Estimated by a model fitted to DFT

According to ML-predicted HSE06, the nearest-neighbour pair of Zn occupying one Si site and Ge at a site normally held by Si in 4H-SiC (remark: shallow levels aren't counted) has a thermodynamic 0/-1 level above the valence band of 0.43 eV. At the surrogate HSE06 level, a single La atom replacing Hf immediately neighbouring K at an interstitial site in monoclinic HfO2 (remark: shallow levels aren't counted) shows a (0/-2) level measured from the valence band maximum of 5.66 eV.